- Gd3 O13 Sr1 Ta3 in Fd3̄m: ML-r2SCAN bulk elastic modulus 176 GPa
- BaTiO₃–NaTa₀.₂₅Sb₀.₇₅O₃ heterointerface, (001) orientation, at the in-plane lattice constant of GdScO₃: an ML model of a dielectric-dependent hybrid + SOC (remark: this method failed a lab check) ΔE_c (NaTa₀.₂₅Sb₀.₇₅O₃ relative to BaTiO₃) -0.17 eV
- Cr1 Ga2 In1 S6 in C2/c: ML-r2SCAN hole mass 1.63 mₑ
- Cu1 Ge2 Pt7 in I4/mmm: ML-r2SCAN predicted band gap 0.00 eV
- K1 Li2 O4 V1 in I4̄2m: ML-r2SCAN elastic shear modulus 29.7 GPa
- Ag3AlF6 in P21/c: ML-r2SCAN+rVV10 heat of formation -2.28 eV atom⁻¹
- O-doped Al at 550 K: ML-r2SCAN GB segregation free energy -0.33 eV
- Ba2 O8 Ti3 in C2/m, neutral O vacancy (V_{O}), in the oxygen-rich limit: ML-HSE06 ΔE_f 5.46 eV
- C1 Fe2 Mo3 in P1: ML-r2SCAN predicted band gap 0.00 eV
- CsRbPbSn in Pnma, (102) surface: ML-r2SCAN+rVV10 ionization potential (IP) 2.18 eV
- Al1 Ho1 Tc1 in Imma: ML-r2SCAN elastic shear modulus 59 GPa
- Ge2 In2 Mo2 N8 Zr9 in P6̄m2: ML-r2SCAN bulk elastic modulus 183 GPa